Estimated by a model fitted to DFT

* In2O3 (Ia-3), Cd migration by the interstitial mechanism, bixbyite, charge +2: ML-predicted r2SCAN meta-GGA migration barrier 0.76 eV
* Al2O3 (R-3c), Ni migration by the interstitial mechanism, corundum, charge +1: estimated r2SCAN meta-GGA migration barrier 1.96 eV
* rhombohedral LAO, zirconium hopping between interstitial positions, 4+ charge state: ML-estimated r2SCAN meta-GGA migration barrier 2.31 eV
* 3C-silicon carbide, diffusion of silicon-site zirconium via silicon vacancies, 2- charge state: ML-estimated r2SCAN meta-GGA migration barrier 4.04 eV
* zinc selenide (ZnSe), tungsten hopping between interstitial positions, 2+ charge state: ML-predicted r2SCAN meta-GGA migration barrier 1.21 eV